compound  theory  remark  work per unit area to separate the interface into two free surfaces [J/m2]
P-421m BaSe3(001) on P4/mmm TlAlF4(001)  ML-r²SCAN+rVV10  this method failed a lab check  0.19
Pnma MoO3(100) on a P6_3/mmc BN(0001) substrate  ML-r²SCAN+rVV10  this method failed a lab check  0.23